formula & symmetry & method & inverse volume compressibility [GPa] \\
\hline
TeIrGe$_3$ & I4mm & ML-r²SCAN & 102 \\
CoMgTe$_3$O$_8$ & R3 & ML-r²SCAN+U & 49 \\
Fe$_4$LaSi$_3$ & P4/mmm & ML-r²SCAN & 106 \\
Sc2Hf2Ge2C & I4/mmm & ML-r²SCAN & 115 \\
ZnPd$_2$ & P2/m & ML-r²SCAN & 167 \\
Eu3V2AsSe4O8 & I-4 & ML-r²SCAN & 57 \\
Mn2O3(OH)2 & C2/m & ML-r²SCAN+U+rVV10 & 79 \\
Al$_4$CaB$_2$S$_{10}$ & P2$_1$/c & ML-r²SCAN+U & 34 \\
BaCu3TaS4 & Ama2 & ML-r²SCAN & 46 \\
Co$_2$In$_6$Ca$_9$Li$_3$ & C2/m & ML-r²SCAN & 32 \\
La$_4$Sb$_2$VS & P2/m & ML-r²SCAN+rVV10 & 61 \\
FeW$_{14}$Ta & Pnma & ML-r²SCAN & 301 \\
Zn$_4$GaIr & I4$_1$/amd & ML-r²SCAN & 121 \\
ZnHf3 & Pnma & ML-r²SCAN & 111 \\
NbW3S8 & Pmm2 & ML-r²SCAN+rVV10 & 43 \\
Y6GeS5 & C2/m & ML-r²SCAN & 90 \\
BiAlBaSe$_4$ & P2$_1$/m & ML-r²SCAN+rVV10 & 32 \\
Al2Te2PSe2N & P21/c & ML-r²SCAN+rVV10 & 18 \\
W$_3$MgSe$_6$ & P6$_3$22 & ML-r²SCAN & 62 \\
Co$_3$Cr & Pm & ML-r²SCAN & 162 \\
Au$_5$WZn$_4$ & P4/mmm & ML-r²SCAN & 151 \\
Zn$_2$Pd$_3$Hf$_3$ & Immm & ML-r²SCAN & 149 \\
Al$_2$Zn$_2$Mg & I4/mmm & ML-r²SCAN & 72 \\
AlYSr$_2$Te$_5$ & Cmc2$_1$ & ML-r²SCAN+rVV10 & 34 \\